Task: estimate the ML-r2SCAN result for glassy B$_{0.391}$C$_{0.37}$N$_{0.239}$:H (8 at.% H, density 2.817 g/cm³) (remark: a learned potential made the glass).
Answer: static dielectric constant ε$_{0}$ 10.0

Task: estimate the ML-r2SCAN result for glassy Al-Li-O (cation ratio Al:Li = 81:19) (remark: a learned potential made the glass).
Answer: static dielectric constant ε$_{0}$ 8.1